Surrogate-model predictions

Crystal  Case  Functional  Result
monoclinic hafnia  nearest-neighbor N_O–B_Hf pair  surrogate hybrid DFT (HSE06)  binding energy of the complex (neutral defects, energy cost of separating the pair) 2.45 eV
3C-silicon carbide  migration of the Ca_Si–V_Si pair, q=+2  ML-DFT (r2SCAN)  migration barrier 5.45 eV
corundum (aluminum oxide)  nearest-neighbor P_Al–Ba_Al pair  ML-hybrid DFT (HSE06)  binding energy of the complex (neutral defects, energy cost of separating the pair) 4.07 eV